Estimates, from a fitted model

For each compound: ML-estimated band gap [eV]; ML-estimated bulk modulus [GPa]; ML-estimated low-frequency dielectric constant; ML-estimated enthalpy of formation [eV/atom]
MoHgSr2Se6: 1.4 37 18 -1.05
Ta2O4.85Te0.15: 3.4 170 38 -2.97
Sb5AuSe8: 0.9 34 68 -0.23
Br18Hf2Na3Rb4Sc: 3.6 14 7.0 -1.88
AgTm0.75Y0.25S2: 2.4 66 15 -1.52
InHg7S6Cl4.98Br0.02 (P-1): 2.5 29 17 -0.57
Mn8EuSr3P8: 0.66 59 18 -0.91
Li3Cs4I9S17: 2.2 11 6.9 -0.62